Estimates from a network trained on simulations for materials that may not exist.

We ran ML-r2SCAN+U and HSE06 on Cs2KPu3O12 (space group R-3m) and found that its static permittivity is 11.4.
We ran ML-r2SCAN meta-GGA on CuAlTe2 (space group I-42d) and found that its static permittivity is 10.0.
We ran ML-r2SCAN meta-GGA on SrMg4O5 (space group Pmn21, orthorhombic) and found that its static permittivity is 10.7.
When AsO(PO4) (space group F-43m, cubic) is calculated with ML-r2SCAN+rVV10, the static permittivity is 7.0.
We ran ML-r2SCAN and r2SCAN+rVV10 on FeIn2SiSe6 (space group P-4, tetragonal) and found that its static permittivity is 10.0.
We ran ML-r2SCAN, with HSE06's ε∞ on Li2CoO2 (space group P-3m1, trigonal) and found that its static permittivity is 10.7.
When BaY2ZnS5 (space group I4/mcm) is calculated with ML-r2SCAN meta-GGA, the static permittivity is 19.7.
We ran ML-r2SCANh on Ag9AlS6 (space group P1) and found that its static permittivity is 14.7.
We ran ML-r2SCAN meta-GGA on AcHf2F11 (space group Ibam, orthorhombic) and found that its static permittivity is 7.8.
When Li2ZnF4 (space group R-3, rhombohedral) is calculated with ML-r2SCAN meta-GGA, the static permittivity is 4.58.
We ran ML-r2SCAN meta-GGA on C9H4Cl3IO (space group P-1) and found that its static permittivity is 4.19.
When Al3Si4Sb3 (space group Pca21, orthorhombic) is calculated with ML-r2SCAN and r2SCAN+rVV10, the static permittivity is 12.9.